| formula | symmetry | system | method | remark | result |
|---|---|---|---|---|---|
| C7H4ClFO | C2/m | - | ML-r2SCAN+rVV10 | - | estimated bandgap 3.2 eV |
| Li3BiO4 | Pnma | (120) surface, from the bulk band edges | ML-hybrid DFT (HSE06) | - | E_vac − E_VBM 7.5 eV |
| a-B2Sn2O5/4H-SiC | - | - | ML-r2SCAN with hybrid band edges | a learned potential made the glass; this method failed a lab check | electron injection barrier 0.2 eV |
| non-crystalline SiCaON (25.3 at.% Si, 15.5 at.% Ca, 44.9 at.% O and 14.2 at.% N) | - | - | ML-r2SCAN with HSE06's shift | a learned potential made the glass; this method failed a lab check | estimated band gap energy by the Tauc method 5.5 eV |
| IrTe2–1L-WS2 interface | - | - | ML-r2SCAN+rVV10 with HSE06 band edges | this method failed a lab check | n-type SBH 1.1 eV |
| Tc3Lu/a-ZrO2 interface | - | - | ML-DFT (r2SCAN) | a learned potential made the glass | work per unit area to separate the interface without relaxation 3.7 J m⁻² |
| non-crystalline silicon magnesium potassium oxide (Si0.57Mg0.23K0.2O1.47) | - | - | ML-r2SCAN with HSE06's shift | a learned potential made the glass; this method failed a lab check | estimated band gap energy by the Tauc method 5.9 eV |
| Sr3Lu4O9 | R3 | - | ML-DFT (r2SCAN) | - | α_V/3 at 300 K 8 ×10⁻⁶ K⁻¹ |